Surrogate-model predictions

## GaSb [F-43m], Ca on interstitial sites in charge state +2, zinc-blende
ML-r2SCAN results
long-range migration barrier: 1.27 eV

## WSe2, interstitial F atom, q = +1, bulk 2H
ML-estimated HSE06 results
activation energy for migration: 1.76 eV

## zinc-blende ZnSe, interstitial C next to interstitial H
estimated HSE06 results
remark: shallow levels aren't counted
energy of the 0/-1 transition below the conduction band bottom: 0.47 eV

## C [Fd-3m], Co_i-Cu_i pair
ML-predicted HSE06 results
remark: shallow levels aren't counted
+1/0 charge-state transition energy above the VBM: 2.78 eV

## SiGe, ordered as zinc blende (the real alloy is random), O replacing a Ge atom paired with a F_i interstitial
ML-HSE06 results
remark: shallow levels aren't counted
thermodynamic charge transition level (0/-1) from the valence band: 0.89 eV

## BN [F-43m], 1NN complex of Ta at a site normally held by B with the N vacancy
estimated HSE06 results
binding energy (positive if they attract) (Ta_B(+1) + v_N(+1) → Ta_B–v_N(+2)): 2.25 eV

## rock-salt MgO, C at a Mg site next to Li at a Mg site
ML-estimated HSE06 results
complex binding energy, C_Mg(0) + Li_Mg(-1) → C_Mg–Li_Mg(-1): 0.49 eV

## In2O3 [Ia-3], arsenic migration by the vacancy mechanism, bixbyite, on In's site, paired with a vacancy of In, charge -3
ML-predicted HSE06 results
migration barrier: 2.4 eV

## TaN, vacancy-mediated P_Ta (V_Ta partner), WC-type
ML-predicted r2SCAN results
kinetic barrier to long-range diffusion: 3.75 eV

## zinc-blende GaAs [F-43m], Ba on Ga's site next to O on As's site
ML-predicted HSE06 results
remark: shallow levels aren't counted
location of ε(0/-2) above the valence band edge: 1.26 eV

## α-Al2O3, Be_Al-Li_i pair
surrogate HSE06 results
binding energy of the pair in charge state 0: 1.03 eV

## hafnon, HfSiO4, diffusing Ar interstitials with charge 0
ML-predicted HSE06 results
migration barrier: 0.14 eV

## monoclinic HfO2, Zr at a Hf site next to a Be_i interstitial
ML-HSE06 results
association energy for Zr_Hf(0) + Be_i(0) → Zr_Hf–Be_i(0): 0.11 eV

## diamond cubic Si [Fd-3m], interstitial C next to interstitial Li
ML-HSE06 results
binding energy of the +1 complex: 0.71 eV

## 4H-SiC, complex of Sb on the C site and a missing Si atom
ML-HSE06 results
binding energy (attraction positive) for Sb_C(+1) + v_Si(-2) → Sb_C–v_Si(-1): 4.7 eV

## YOF [R-3m], interstitially diffusing Hf carrying total charge +4, rhombohedral
estimated HSE06 results
energy barrier for diffusion (excluding formation): 2.32 eV

## bulk 2H-MoS2, nearest-neighbor pair of a C interstitial and substitutional O on the S sublattice
estimated HSE06 results
binding energy associated with O_S(0) + C_i(0) → O_S–C_i(0): 0.81 eV

## alpha-quartz SiO2, pair made of a sulfur dopant on an oxygen site and an interstitial vanadium atom
estimated HSE06 results
pair binding energy (energy released on pairing) for EF at midgap: 0.33 eV

## Cu2O [Pn-3m], Ga_Cu-V_O complex
estimated HSE06 results
remark: shallow levels aren't counted
energy of the +2/+1 transition below the conduction band bottom: 1.36 eV

## Al [Fm-3m], B_Al with a neighbouring V_Al, fcc
ML-r2SCAN results
rate-limiting migration barrier: 1.22 eV

## wurtzite BeO, one C atom in place of a host O atom immediately neighbouring one Sr atom in place of a host Be atom
estimated HSE06 results
complex binding energy with E_F at the conduction band's bottom: -0.41 eV

## rutile SnO2, interstitially diffusing Mo in charge state +2
ML-r2SCAN results
activation energy for migration: 1.12 eV

## AlAs [F-43m], Ta_i with charge +4, zinc-blende
estimated HSE06 results
hopping barrier for long-range diffusion: 2.05 eV

## zinc-blende ZnS, +3 state of interstitial Mo
ML-estimated HSE06 results
rate-limiting migration barrier: 1.42 eV